Compound  Space group  Case  Theory  Unrelaxed formation energy [eV]
zirconium oxide Zr2O  P63/mmc  neutral oxygen-site vacancy, O-rich chemical potentials  ML-DFT-r2SCAN  6
Y4CS  P2/m  neutral yttrium-site vacancy, Y-rich chemical potentials  ML-DFT-r2SCAN  3.1
Ca3(O2)4  R-3  neutral oxygen-site vacancy, O-rich chemical potentials  ML-r2SCAN+U  1.1
indium aluminum phosphide InAl4P5  Imm2  neutral phosphorus-site vacancy, P-rich chemical potentials  ML-r2SCAN+rVV10  4.4
Cu2Ga6Al  Fmmm  neutral Ga vacancy, Ga-rich  ML-DFT-r2SCAN  0.6
thallium gallium antimonide TlGaSb2  I-42d  neutral antimony-site vacancy, Sb-rich chemical potentials  ML-r2SCAN+rVV10  2.5
gallium telluride Ga3Te4  R-3m  neutral tellurium-site vacancy, Te-rich chemical potentials  ML-r2SCAN+rVV10  2.0
calcium magnesium copper fluoride CaMgCuF6  P-31c  neutral copper-site vacancy, Cu-rich chemical potentials  ML-DFT-r2SCAN  6
Rb2CaP2O7  P21/c  neutral oxygen-site vacancy, O-rich chemical potentials  ML-DFT-r2SCAN  5
zinc beryllium sulfide Zn4BeS5  I-4m2  neutral zinc-site vacancy, Zn-rich chemical potentials  ML-DFT-r2SCAN  4.6
Sm2Cr12Sb7  P-6  neutral Sm vacancy, Sm-rich  ML-DFT-r2SCAN  3.0
SrMg2Si2O7  Cmcm  neutral O vacancy, O-rich  ML-DFT-r2SCAN  7
Al2ZnRh  P21/m  neutral Zn vacancy, Zn-rich  ML-DFT-r2SCAN  1.1
LaScAgGa intermetallic  F-43m  neutral gallium-site vacancy, Ga-rich chemical potentials  ML-DFT-r2SCAN  2.4
Fe5Sn intermetallic  P-3m1  neutral tin-site vacancy, Sn-rich chemical potentials  ML-DFT-r2SCAN  2.7
rock-salt YO  -  neutral yttrium-site vacancy, Y-rich chemical potentials  ML-r2SCAN+rVV10  1.7